Estimates for ideal, clean interfaces

surrogate r2SCAN+rVV10 run on monoclinic MgGeO3(11-1)/tetragonal Cs2HgO2(101) junction finished: ideal work of separation = 1.13 J/m²
surrogate r2SCAN+rVV10 run on rhombohedral NiTiO3(0001)/hexagonal Li3P(10-10) junction finished: ideal work of separation = 1.69 J/m²
surrogate r2SCAN+rVV10 run on orthorhombic PdSi(011)/hexagonal Ti2InN(0001) junction finished: ideal work of separation = 3.89 J/m²
surrogate r2SCAN+rVV10 run on cubic ZrRu(100)/anti-ThCr2Si2-type Gd2BiO2(001) junction finished: ideal work of separation = 3.23 J/m²